## rhombohedral NSb3Te6 (R-3m)
ML-r2SCAN+rVV10 results
effective mass of electrons: 0.223 mₑ

## SrZr2O5 (C2/m)
ML-DFT-r2SCAN results
effective mass of electrons: 0.99 mₑ

## cubic AgCs2F6Na (Fm-3m)
ML-DFT-r2SCAN results
effective mass of electrons: 6.5 mₑ

## monoclinic ScSe2Te2Y (C2/c)
ML-DFT-r2SCAN results
effective mass of electrons: 0.53 mₑ

## Eu2SiO3Br2 (I4/m)
ML-DFT-r2SCAN results
effective mass of electrons: 0.48 mₑ

## SnH6C2OSF2 (P-1)
ML-r2SCAN+rVV10 results
effective mass of electrons: 1.62 mₑ

## rhombohedral Cl6GeHgNa2 (R3)
ML-r2SCAN+rVV10 results
effective mass of electrons: 0.87 mₑ

## La2TbIn3O9 (C2/c)
ML-DFT-r2SCAN results
effective mass of electrons: 0.41 mₑ

## monoclinic BCoO4 (C2/m)
ML-DFT-HSE06 results
effective mass of electrons: 2.62 mₑ

## monoclinic Cs6Cu3NbSe12Ta2 (Pm)
ML-r2SCAN+rVV10 results
effective mass of electrons: 3.6 mₑ

## CaLa2Se4 (I-42d)
ML-r2SCAN+rVV10 results
effective mass of electrons: 0.79 mₑ

## monoclinic Bi4Cd2F9NaO4 (Cc)
ML-DFT-r2SCAN results
effective mass of electrons: 0.87 mₑ

## AlGeSbO6 (P42nm)
ML-r2SCAN+U results
effective mass of electrons: 0.32 mₑ

## trigonal AlNbO6Ti (P-31c)
ML-DFT-r2SCAN results
effective mass of electrons: 1.90 mₑ

## Ni3InGaO6 (R3m)
ML-DFT-r2SCAN results
effective mass of electrons: 0.31 mₑ

## orthorhombic AlGaMgN2O (Cmc21)
ML-DFT-r2SCAN results
effective mass of electrons: 0.29 mₑ

## monoclinic AsCl5I5Ta (P21)
ML-r2SCAN+rVV10 results
effective mass of electrons: 2.14 mₑ

## orthorhombic ordered Mg0.25Cd0.75O (Pmmm)
ML-DFT-r2SCAN results
effective mass of electrons: 0.189 mₑ

## tetragonal F6GeMn (P42/m), carriers: electrons
ML-HSE06 with spin-orbit coupling where it matters results
effective mass of electrons: 0.60 mₑ

## Bi6MoO9Cl6 (P1)
ML-DFT-r2SCAN results
effective mass of electrons: 2.23 mₑ

## Pr6CoBr10 (P-1)
ML-r2SCAN+rVV10 results
effective mass of electrons: 12.6 mₑ

## Cr3SCl7 (P3m1)
ML-r2SCAN+U+rVV10 results
effective mass of electrons: 2.33 mₑ

## trigonal potassium hexabromotellurate(IV) (P-31m)
ML-r2SCAN+rVV10 results
effective mass of electrons: 1.02 mₑ

## monoclinic BiInO3 (C2/m)
ML-HSE06 with spin-orbit coupling where it matters, over all directions results
effective mass of electrons: 0.57 mₑ